Neural-network predictions for materials that may not exist:

When single-layer SnO supported on MoSi2(110) is calculated with ML-r2SCAN+rVV10, the unrelaxed interfacial cleavage energy is 1.30 J/m^2.

When single-layer PtTe2 supported on ZrSiSe is calculated with ML-r2SCAN+rVV10, the unrelaxed interfacial cleavage energy is 0.32 J/m^2.

We ran ML-r2SCAN+rVV10 on single-layer phosphorene supported on Ru(11-20) and found that its unrelaxed interfacial cleavage energy is 6.09 J/m^2.

When monolayer GaTe on Ga(010) is calculated with ML-r2SCAN+rVV10, the unrelaxed interfacial cleavage energy is 0.41 J/m^2.

When single-layer ZrS2 supported on HfSiS is calculated with ML-r2SCAN+rVV10, the unrelaxed interfacial cleavage energy is 0.27 J/m^2.

We ran ML-r2SCAN+rVV10 on single-layer PtTe2 supported on In(101) and found that its unrelaxed interfacial cleavage energy is 0.57 J/m^2.

We ran ML-r2SCAN+rVV10 on single-layer MoS2 supported on Ru(11-20) and found that its unrelaxed interfacial cleavage energy is 2.33 J/m^2.

When single-layer SnSe supported on Sb(01-12) is calculated with ML-r2SCAN+rVV10, the unrelaxed interfacial cleavage energy is 0.46 J/m^2.